Estimates for ideal, clean interfaces

Q: What does ML-predicted r²SCAN+rVV10 give for Tl(0001) (P63/mmc) grown on GdAlO3(110) (Pnma) (remark: this method failed a lab check: work of separation)?
A: The work of separation is 0.4 J m⁻².

Q: What does ML-predicted r²SCAN+rVV10 give for I4/mmm Ba2HfS4(001) on Fm-3m SrF2(111)?
A: The work of separation is 0.43 J m⁻².